Machine-learning estimates, not calculations

According to ML-predicted HSE, a complex of a Sr atom occupying a Hf lattice site and a K interstitial defect (Sr_Hf–Kᵢ) in monoclinic hafnia in P2₁/c has an E_bind (Sr_Hf⁺ + Kᵢ⁺ -> (Sr_Hf-Kᵢ)²⁺, positive means attraction) of 0.15 eV.